Estimated by a model fitted to DFT

When a Mn–Sb defect pair (Mn_Ti–Sb_Sr) in antiferrodistortive SrTiO₃ is calculated with surrogate HSE06 (remark: shallow levels aren't counted), the transition level above valence band (0/-1) is 2.24 eV.
We ran surrogate HSE06 on a F–La defect pair (F_O–La_Ge) in argutite (GeO₂) and found that its binding energy (positive if they attract) (Fermi level at mid-gap) is 0.99 eV.
We ran surrogate HSE06 on Ca on W's site next to interstitial Be in 2H-WS2 [P63/mmc] and found that its binding energy (positive if they attract) (between neutral defects) is 3.46 eV.
We ran ML-predicted HSE06 on a Ta–Cu defect pair (Ta_Hf–Cuᵢ) in ordered Hf₀.₅Zr₀.₅O₂ [Pc, monoclinic] (an ordered alloy) and found that its binding energy (positive if they attract) (Ta_Hf(+1) + Cu_i(+2) → Ta_Hf–Cu_i(+3)) is -0.16 eV.
We ran ML-HSE06 on Sc on Zn's site next to Se on O's site in wurtzite ZnO [P63mc] and found that its binding energy (positive if they attract) (Sc_Zn(+1) + Se_O(0) → Sc_Zn–Se_O(+1)) is -0.13 eV.
We ran ML-predicted r2SCAN on the Cl–vacancy pair moving on the As sublattice in GaAs [F4̄3m, cubic] (zinc-blende, q=-1) and found that its migration barrier is 2.77 eV.
We ran ML-predicted HSE06 on a Mg–Zn defect pair (Mg_Al–Zn_La) in rhombohedral perovskite LaAlO₃ and found that its binding energy (positive if they attract) (Fermi level at the conduction band's bottom) is -0.23 eV.
We ran surrogate HSE06 on a Sb–W defect pair (Sb_Al–W_Al) in w-AlN and found that its binding energy (positive if they attract) (Sb_Al(+1) + W_Al(+1) → Sb_Al–W_Al(+2)) is 0.15 eV.
We ran ML-predicted HSE06 on the Ga–vacancy pair moving on the Zr sublattice in ZrO₂ [P4₂/nmc, tetragonal] (tetragonal, q=-5) and found that its migration barrier is 2.46 eV.
We ran surrogate HSE06 on a vacancy–vacancy defect pair (V_Hf–V_O) in zircon-type HfSiO₄ (remark: shallow levels aren't counted) and found that its transition level above valence band (-2/-4) is 4.93 eV.
When an In–Mo defect pair (In_Al–Mo_Al) in α-Al₂O₃ is calculated with ML-predicted HSE06 (remark: shallow levels aren't counted), the transition level above valence band (+1/0) is 4.36 eV.
We ran surrogate HSE06 on the As–vacancy pair moving on the O sublattice in SnO₂ [P4₂/mnm, tetragonal] (rutile, q=+1) and found that its migration barrier is 2.56 eV.